Estimated by a model fitted to DFT

Within ML-predicted r2SCAN+rVV10, I4/m Ta4N5(100) on P3121 BaZnO2(10-10) (remark: this method failed a lab check: work of separation) is found to have a separation work of 2.2 J/m^2.
La4Ti3O12 (0001) with an actinium dihydride (111) overlayer was studied in ML-predicted r2SCAN+rVV10 (remark: this method failed a lab check: work of separation), where its separation work equals 0.8 J/m^2.
Within ML-predicted r2SCAN+rVV10, potassium lanthanum sulfide (10-14) with a barium zirconate (100) overlayer is found to have a separation work of 1.6 J/m^2.
silicon (111) with a cobalt monoboride (001) overlayer was studied in ML-predicted r2SCAN+rVV10 (remark: this method failed a lab check: work of separation), where its separation work equals 3.5 J/m^2.
Within ML-predicted r2SCAN+rVV10, LiAlSi (110) with a beryllium sulfide (110) overlayer is found to have a separation work of 0.4 J/m^2.
tantalum diboride (10-12) with a TaIr3 (100) overlayer was studied in ML-predicted r2SCAN+rVV10, where its separation work equals 5.2 J/m^2.
Within ML-predicted r2SCAN+rVV10, R-3c NdAlO3(0001) on Fd-3m Ge(111) is found to have a separation work of 1 J/m^2.
Within ML-predicted r2SCAN+rVV10, Fddd TiSi2(111) on R-3m NaInS2(10-11) (remark: this method failed a lab check: work of separation) is found to have a separation work of 0.6 J/m^2.